Machine-learning estimates for materials that may not exist (not calculations)

formula & space group & method & remark & result \\
\hline
Fe$_{2}$Ge$_{2}$O$_{7}$ & C2/c & ML-r2SCANh & without LO-TO splitting & highest-frequency Γ mode without LO–TO splitting 938 cm^-1 \\
Sn impurity in Mo at T = 550 K & - & ML-r2SCAN & - & GB segregation free energy -0.9 eV \\